Task: estimate the ML-r2SCAN meta-GGA result for the (101) surface of YNiRh4La2 (space group P4/mmm).
Answer: mean of the two principal surface stresses (tension positive) 2.27 N/m

Task: estimate the ML-r2SCAN+rVV10 result for Ta2GeB6Te2 (space group P3).
Answer: cohesive energy of the solid 6.24 eV per atom